README: all listed values are machine-learned estimates of what the stated method would give and should not be cited as calculations or measurements. Some random noise has been added.

Estimated neutral-state binding energy for the first-neighbour pair formed by interstitial Zr and the Ti_i defect in bulk hexagonal BN (estimated HSE06): about 2.0 eV.
According to estimated r2SCAN, the relaxed interfacial work of separation for Rh(111) in contact with β-NaFeO2-type LiGaO2(010) across an interface containing 10.0 Si atoms per square nanometre (remark: not checked against measurements) equals 0.97 J/m².
Within the estimated HSE06 approximation, the incremental interstitial binding energy for the N interstitial added to the vacancy-centred As3V cluster in silicon (remark: all defects neutral) takes the value 1.4 eV.
Based on estimated r2SCAN, the segregation energy (best interface site versus semiconductor bulk, negative values favour pile-up) for an extra W atom between lattice sites placed at the TiSi2-on-Ge(110) interface (remark: an idealized interface) is estimated at about -3.6 eV.
Checked the estimated HSE06 defect-defect binding energy for the Co interstitial and an interstitial C atom side by side in cuprite Cu2O (remark: all defects neutral) and got about 2.8 eV.
Checked the estimated HSE06 binding energy (drop in energy from two distant neutral defects to one neutral pair) for a vacant O site directly beside the Bi-on-In substitution in InGaZnO4 (P2/m) and got 0.9 eV.
The estimated r2SCAN+rVV10 relaxed work of adhesion for an overlayer of In(101) on orthorhombic perovskite-type LaGaO3(120) with an amount of O equivalent to 0.94 ML at the buried interface (remark: this method failed a lab check: a work of adhesion's change between two substrates) is 1.1 J/m².
Using estimated r2SCAN, we find that the segregation energy for the B_i defect at the Si(001) face beneath a layer of amorphous ErLaO3 (remark: an idealized interface; a learned potential made the glass) is -5.77 eV.
